{"formula": "Hf5N4", "sg": "I4/m", "xc": "ML-DFT-r2SCAN", "Fermi-surface rms average of vF [×10⁵ m/s]": 4.21}
{"formula": "CaTi2ZnO6", "sg": "P-1", "xc": "ML-DFT-r2SCAN", "vl [km/s]": 6.53}